Estimates, from a fitted model

For each compound: ML-estimated highest phonon frequency [cm^-1]; ML-estimated thermal conductivity λ [W/(cm K)]; ML-estimated average volume per atom [Å³]; ML-estimated shear modulus G [GPa]; ML-estimated enthalpy of formation from the elements [eV per atom]
cubic Ba2CaCrO6 [Fm-3m], 804, 0.028, 14.56, 56, -2.8
Cs2RbInCl6, 307, 0.0060, 33.3, 7.9, -2.0
K3GdSi3O9, 1035, 0.018, 15.23, 34.0, -3.1
AgSe2Cl, 262, 0.0052, 25.0, 8.7, -0.27
LaH4Co2SO8, 2525, 0.021, 10.37, 32.1, -1.7
NaAsCSe, 1369, 0.020, 23.8, 7.3, -0.07
Si0.8Ge0.2O2, 1174, 0.041, 12.75, 39.7, -2.9
Sr2RhNbO6, 821, 0.033, 12.50, 77, -2.7
orthorhombic HoErO3 [Pnma], 628, 0.024, 13.69, 80, -3.9
Pb0.9Cd0.1O1.968, 646, 0.056, 13.80, 45.2, -1.0
LaSeCl, 235, 0.014, 25.9, 30.1, -2.5
VTe2Au, 255, 0.014, 23.0, 22.2, -0.31
TmCrSe3, 264, 0.016, 21.5, 36.1, -1.4
TbSb12Ru4 [Im-3], 238, 0.022, 23.3, 52, -0.34
P5Te4, 397, 0.022, 26.3, 13.7, 0.00
cubic Ba2CoTaO6 [Fm-3m], 789, 0.033, 13.07, 94, -2.9
RbCuN2 [P42/mmc], 1561, 0.026, 20.6, 12.8, 0.07
Li2Zn(WO4)2, 906, 0.020, 11.01, 45.0, -2.3
Sr2PtWO6, 848, 0.024, 13.04, 49.4, -2.4
CsNiI3Cl2, 317, 0.0052, 35.3, 6.1, -0.9
CaMg, 224, 0.77, 32.0, 16.0, -0.11
NaSr3Fe7P7, 403, 0.043, 16.88, 52, -0.78
Ba2MgMoS6, 458, 0.010, 23.6, 26.7, -1.6
Sr2ReWO6, 798, 0.030, 12.83, 67, -2.5
Ca2HgTeO6, 725, 0.020, 13.10, 49.7, -2.1
La3Gd2Y6Cr3O21, 690, 0.020, 13.07, 82, -3.6
BaW6, 255, 0.22, 18.50, 86, 0.16
Sr2MgWS6, 465, 0.012, 22.2, 28.6, -1.5
BaGd1.94Y0.06NiO5, 747, 0.021, 14.08, 67, -3.0
Br2S4O15, 1228, 0.021, 15.18, 9.1, -0.76
Si0.98C0.02O2, 1240, 0.050, 12.91, 44.6, -3.1
Dy3Y3TlC7, 976, 0.12, 16.30, 60, -0.49